Learned estimates of DFT results:

ML-r2SCAN+U run on V₂MnBaO₈ (P3̄) finished: modulus of rigidity (G) = 35.4 GPa
ML-r2SCAN with HSE06 band edges run on MnSb/In₂AsP(001) (remark: this method failed a lab check) finished: n-SBH = -0.09 eV